Approximate values from a learned model.

We ran ML-r²SCAN on AgInSe2O8 [Fd-3m] and found that its hole effective mass is 9.0 m_0. We ran ML-r²SCAN on graţianite (MnBi2S4) and found that its modulus of rigidity is 17.3 GPa. When Li2MgTc2O6 [P21] is calculated with ML-r²SCAN, the conduction-band effective mass is 10.2 m_0. We ran ML-r²SCAN on rankinite (Ca3Si2O7) and found that its bulk modulus is 88 GPa.